Surrogate-model predictions

When a MgPd (110) [Pm-3m]/Nb2AlC (0001) [P6_3/mmc] stack is calculated with ML-predicted r2SCAN+rVV10, the separation work is 3.47 J/m2.
When a TiSi2 (001) [Cmcm]/AuSn (10-10) [P6_3/mmc] stack is calculated with ML-predicted r2SCAN+rVV10, the separation work is 1.72 J/m2.